{"compound": "amorphous GaGeAsSbTe (atomic ratio Ga:Ge:As:Sb:Te = 15:15:20:29:21)", "method": "ML-r2SCAN+D3", "remark": "a learned potential made the glass", "estimated band gap excluding tail states [eV]": 1.13}
{"compound": "monoclinic Sc6AsS5", "space_group": "C2/m, no. 12", "method": "ML-r2SCAN meta-GGA", "bare plasma frequency ω_pl [eV]": 4.72}
{"compound": "orthorhombic SrGd2O4(001)/tetragonal BaTiO3(110) interface, fit 2", "method": "ML-r2SCAN+rVV10", "remark": "this method failed a lab check", "W_sep [J m⁻²]": 1.55}
{"compound": "Bi(0001) on top of MgF2(101) (rutile structure)", "method": "ML-r2SCAN+rVV10", "remark": "this method failed a lab check", "W_sep [J m⁻²]": 0.22}
{"compound": "PdGa/6H-SiC(0001) stack", "method": "ML-r2SCAN meta-GGA", "specific interface energy γ_i [J m⁻²]": 1.75}
{"compound": "orthorhombic Ag2O(100)", "space_group": "Pnma, no. 62", "system": "from the bulk band edges", "method": "ML-HSE06 hybrid DFT", "E_vac − E_VBM [eV]": 5.93}
{"compound": "triclinic LiGeS2", "space_group": "P-1, no. 2", "method": "ML-HSE06 hybrid DFT", "estimated energy gap [eV]": 2.81}
{"compound": "Cs3BaAs8Pd8", "space_group": "P42/m", "method": "ML-r2SCAN meta-GGA", "estimated energy gap [eV]": 0.00}
{"compound": "monoclinic Sc31WTe16S32", "space_group": "Cm, no. 8", "method": "ML-HSE06 hybrid DFT", "estimated energy gap [eV]": 1.11}
{"compound": "monoclinic CsSm(CO3)2", "space_group": "C2/c, no. 15", "system": "Fe at the Sm position", "method": "ML-r2SCAN with HSE06 band edges", "remark": "further charges may be stable; 4f levels left out", "(+/0) thermodynamic transition level above the valence band edge [eV]": 0.96}
{"compound": "monoclinic BaV2O6", "space_group": "C2/m, no. 12", "method": "ML-r2SCAN meta-GGA", "static relative permittivity": 13.0}
{"compound": "orthorhombic DyAgSe2(100)", "space_group": "Pbcn, no. 60", "method": "ML-r2SCAN meta-GGA", "remark": "4f levels left out", "E_vac − E_VBM [eV]": 5.93}
{"compound": "monoclinic SbTe2(001)", "space_group": "P2_1/m, no. 11", "method": "ML-r2SCAN meta-GGA", "surface formation energy [J m⁻²]": 0.12}
{"compound": "Fm-3m TaC(100) on C2/m TaAs2(10-1), fit 4", "method": "ML-r2SCAN+rVV10", "remark": "this method failed a lab check", "W_sep [J m⁻²]": 1.22}
{"compound": "monoclinic Ca3WO6", "space_group": "C2/m, no. 12", "method": "ML-HSE06 hybrid DFT", "high-frequency dielectric constant": 3.76}
{"compound": "amorphous SiO2/HfO2 stack with an oxide layer whose cations are 75% titanium and 25% silver", "method": "ML-r2SCAN meta-GGA", "remark": "a learned potential made the glass; this method failed a lab check; the HfO2 is largely crystalline", "Vth change [V]": -0.377}